Surrogate-model predictions

rhombohedral Al2O3 (space group R-3c, No. 167), interstitial Cd (Cd_i) diffusion, corundum, neutral by ML-r2SCAN meta-GGA → migration barrier 1.31 eV
SnO2 (space group P42/mnm), Fe migration by the interstitial mechanism, rutile, charge +3 by surrogate r2SCAN meta-GGA → migration barrier 0.53 eV
rhombohedral FOY (space group R-3m, No. 166), interstitial Se (Se_i) diffusion, rhombohedral, +2 charge state by ML-estimated HSE06 hybrid DFT → migration barrier 1.71 eV
cubic CTi (space group Fm-3m, No. 225), vacancy-assisted diffusion of substitutional Ta on C sites, rock-salt by estimated r2SCAN meta-GGA → migration barrier 5.2 eV
rhombohedral AlLaO3 (space group R-3c, No. 167), interstitial Au (Au_i) diffusion, rhombohedral, +2 charge state by estimated HSE06 hybrid DFT → migration barrier 1.87 eV
tetragonal O2Zr (space group P42/nmc, No. 137), interstitial vanadium diffusion, tetragonal, +5 charge state by surrogate r2SCAN meta-GGA → migration barrier 2.38 eV
monoclinic Ga2O3 (space group C2/m, No. 12), interstitial Si (Si_i) diffusion, β-phase, neutral by ML-r2SCAN meta-GGA → migration barrier 0.55 eV
HfO2 (space group Pca21), Ti migration by the interstitial mechanism, polar orthorhombic, charge +3 by surrogate r2SCAN meta-GGA → migration barrier 2.85 eV